The numbers that follow are not calculations or measurements: all are machine-learned estimates of what the specified method would give. Some random noise has been added.

Our ML-estimated HSE06 estimate of the pair binding energy for Sb occupying one O site adjacent to C at a site normally held by O in CeO2 (remark: all defects neutral) is 1.7 eV.
The work of separation (relaxed, with the impurity staying on whichever surface gives the lower energy) for a film of Bi(0001) on calcium hexaboride-type YB6(111) with P at an areal density of 13.0 nm^-2 at the interface (remark: not checked against measurements), according to ML-estimated r2SCAN, is about 0.0 J/m2.
The ML-estimated r2SCAN+rVV10 result for the separation energy per unit area (after relaxation, impurity kept on the side that minimizes the energy) of the Y(0001)/β-YF3-type YF3(010) boundary decorated with 8.1e14 atoms/cm² of N (remark: this method failed a lab check: a work of adhesion's change between two substrates) is 1.41 J/m².
The segregation energy (dopant energy at the best interface site minus that inside the semiconductor) that ML-estimated r2SCAN assigns to substitutional Al on the Ge site at the plane of contact between HfGe2 (C49) and Ge(001) (remark: an idealized interface) is about -0.68 eV.
The ML-estimated HSE06 binding energy (cost of moving the two defects far apart, all species neutral) for monolayer MoS2 with substitutional C on the S site sitting right next to Cl at a site normally held by S is about 2.0 eV.
Note that the ML-estimated r2SCAN relaxed adhesion energy (work per area to split the interface, minimized over which surface keeps the impurity) for the Mo(110)/Mo2N(001) (anti-anatase structure) boundary decorated with 1.2e15 Cr atoms per square centimetre (remark: not checked against measurements) is 4.61 J/m2.
If you need the dopant segregation energy for an extra Pd atom between lattice sites at the interface of Si(001) with an overlayer of amorphous Al2O3 (remark: an idealized interface; a learned potential made the glass), ML-estimated r2SCAN gives -0.07 eV.
What does ML-estimated r2SCAN give for the segregation energy (final minus initial energy as the dopant leaves the semiconductor interior for the best interface site) of substitutional B on the Si site where amorphous Hf0.7Ga0.3O1.85 meets SiGe3(001) (remark: an idealized interface; a learned potential made the glass)? -0.3 eV.
The bulk-to-interface transfer energy (dopant energy at the best interface site minus that in the semiconductor) obtained with ML-estimated r2SCAN for a single B interstitial at the interface of Si(001) with an overlayer of Cr (bcc) (remark: an idealized interface) is -3.6 eV.
